ML-r2SCAN predicts that Ir2TbSi2 [I4/mmm] has a real relative permittivity (n² − k²) at 633 nm of 2.0.